Rough figures, taken from calculations and perturbed at random

[approximate HSE] AlN, N-site O complexed with Al-site Zn (remark: at or just beyond a band edge in HSE06): charge-state transition level (0/2−) referenced to the VBM = 5.94 eV
[approximate HSE] cubic Y2O3, O-site N complexed with Y-site Si: charge-state transition level (2+/+) referenced to the VBM = 2.45 eV
[approximate HSE] InP, P-on-In antisite defect complexed with In-site Zn: charge-state transition level (+/0) referenced to the VBM = 1.59 eV
[approximate HSE] c-BN, B-site Mg complexed with a B-site vacancy (remark: Mg_B–v_B can rearrange into a lower defect): charge-state transition level (2−/3−) referenced to the VBM = 2.81 eV
[approximate HSE] low quartz (SiO2), Si-site As complexed with Si-site As (remark: the host may rearrange around As_Si–As_Si(0)): charge-state transition level (2+/0) referenced to the VBM = 2.73 eV
[approximate HSE] hexagonal La2O3, O-site N complexed with a La-site vacancy: charge-state transition level (3−/4−) referenced to the VBM = 3.21 eV
[approximate HSE] bixbyite In2O3 [Ia-3, #206], F interstitial complexed with a F interstitial (remark: F_i–F_i can rearrange into a lower defect): charge-state transition level (−/2−) referenced to the VBM = 1.7 eV
[approximate HSE] beta-Si3N4 [P63/m], Si on N's site next to Ti on Si's site (remark: some electrons of Si_N–Ti_Si(-3) may be the host's own; some electrons of Si_N–Ti_Si(-4) may be the host's own; Si_N–Ti_Si(-4) may not be converged): charge-state transition level (3−/4−) referenced to the VBM = 5.7 eV
[approximate HSE] Si, Sb on a lattice site complexed with Sb on a lattice site: charge-state transition level (2+/+) referenced to the VBM = 0.97 eV
[approximate HSE] wurtzite BeO [P63mc, #186], O-site vacancy complexed with a H interstitial: charge-state transition level (−/3−) referenced to the VBM = 8.86 eV
[approximate HSE] wurtzite GaN [P63mc], Al on Ga's site next to C on Ga's site (remark: at or just beyond a band edge in HSE06): charge-state transition level (+/0) referenced to the VBM = 3.16 eV
[approximate HSE] HfO2 [Pca21, #29], Hf-site Sc complexed with Hf-site Zr: charge-state transition level (+/0) referenced to the VBM = 0.78 eV